Ti2SiGeMo2C4 (space group I4/mmm, No. 139); ML-r2SCAN meta-GGA; electron-phonon resistivity at 300 K 42.8 uOhm cm
TaC (space group P-6m2, No. 187); ML-r2SCAN meta-GGA; electron-phonon resistivity at 300 K 28.0 uOhm cm
TiVCAs (space group P2/m, No. 10); ML-r2SCAN meta-GGA; electron-phonon resistivity at 300 K 40.4 uOhm cm
ZnGaAl (space group P3m1, No. 156); ML-r2SCAN meta-GGA; electron-phonon resistivity at 300 K 6.1 uOhm cm